Surrogate-model predictions

## Rh(001) deposited on Sr-terminated SrHfO3(101)
estimated r2SCAN+rVV10 results
remark: this method failed a lab check: a work of adhesion's change between two substrates
work of separation: 1.33 J/m²

## Pm-3m CsPbF3(110) covered by P2/c MgWO4(010)
estimated r2SCAN+rVV10 results
work of separation: 0.74 J/m²